Rb<sub>4</sub>GeH<sub>4</sub>Sb<sub>2</sub>O<sub>9</sub> (room temperature) — ML-estimated atomic volume: 16.5 Å³

The ML-estimated volume per atom of rhombohedral MoPr<sub>3</sub>Se<sub>2</sub>N<sub>3</sub> [R-3, rhombohedral] is on the order of 20.2 Å³.

Quick answer: NaCs<sub>2</sub>PO<sub>4</sub> has a room-temperature ML-estimated average atomic volume of 17.6 Å³.

ML-estimated average atomic volume [Cd<sub>0.2</sub>Sr<sub>0.8</sub>Se] = 30.1 Å³/atom

For ZnHBr: ML-estimated atomic volume ≈ 21.1 Å³

The ML-estimated volume per atom of Na2Cu2Ti4H4O13 is 10.45 Å^3 at ambient temperature.

Among its properties, Tb<sub>10</sub>Cs<sub>3</sub>B<sub>4</sub>Cl<sub>21</sub> has an ML-estimated atomic volume of 26.9 Å³.

Re: ML-estimated volume per atom of cubic ZrAgRb<sub>2</sub>Br<sub>6</sub> (space group Fm-3m, cubic)
It's 32.3 Å³.

If I recall correctly, Si4Mo has an ML-estimated volume per atom of 13.77 Å³.

The ML-estimated volume per atom of P<sub>2</sub>Fe<sub>3</sub>Ag<sub>6</sub>O<sub>11</sub> is 12.99 Å³ at ambient temperature.

Nominal ML-estimated atomic volume of GePd<sub>5</sub>Au: 15.10 Å³